Estimates for ideal, clean interfaces

When LaTe(100) on top of Ru2B3(10-12) is calculated with surrogate r²SCAN+rVV10, the W_sep is 2.53 J m-2.

When SrZn2P2(0001) on top of SrY2O4(001) is calculated with surrogate r²SCAN+rVV10, the W_sep is 0.98 J m-2.

We ran surrogate r²SCAN+rVV10 on Fm-3m Pt(100) on R-3c LaCuO3(01-12) and found that its W_sep is 3.1 J m-2.

When PrMg(100) on top of Ba2OTe(001) is calculated with surrogate r²SCAN+rVV10 (remark: this method failed a lab check: work of separation), the W_sep is 0.43 J m-2.

We ran surrogate r²SCAN+rVV10 on ZrCoBi(110) on top of GeS(100) and found that its W_sep is 1.18 J m-2.

When BaAg5(10-10) on top of CdBr2(0001) [4H polytype] is calculated with surrogate r²SCAN+rVV10 (remark: this method failed a lab check: work of separation), the W_sep is 0.57 J m-2.

We ran surrogate r²SCAN+rVV10 on SiO2(001) (α-cristobalite type) with a Pd(111) overlayer (remark: this method failed a lab check: a work of adhesion's change between two substrates) and found that its W_sep is 1.7 J m-2.

When Fe(110) on top of AlInN2(100) [wurtzite (11-20)] is calculated with surrogate r²SCAN+rVV10 (remark: this method failed a lab check: work of separation), the W_sep is 2.32 J m-2.

We ran surrogate r²SCAN+rVV10 on Al(111) on top of ZrSe3(001) (remark: this method failed a lab check: work of separation) and found that its W_sep is 0.72 J m-2.

When I-42m Zr3GeO8(001) on P4/nmm BaHBr(001) is calculated with surrogate r²SCAN+rVV10, the W_sep is 0.35 J m-2.

When YZn(100) on top of Ra(110) is calculated with surrogate r²SCAN+rVV10, the W_sep is 1.42 J m-2.

When HoTl(100) on top of ZrN(100) is calculated with surrogate r²SCAN+rVV10, the W_sep is 2.25 J m-2.

When LiPb(01-12) on top of CuAl(001) is calculated with surrogate r²SCAN+rVV10, the W_sep is 1.72 J m-2.

We ran surrogate r²SCAN+rVV10 on I-4 Ni3P(101) on R-3m Bi2Te2S(0001) (remark: this method failed a lab check: work of separation) and found that its W_sep is 0.99 J m-2.

We ran surrogate r²SCAN+rVV10 on Pt(110) on top of Si(110) (remark: this method failed a lab check: work of separation) and found that its W_sep is 4.72 J m-2.

When P4/mmm FePt(101) on Pnma IrGe(001) is calculated with surrogate r²SCAN+rVV10, the W_sep is 2.8 J m-2.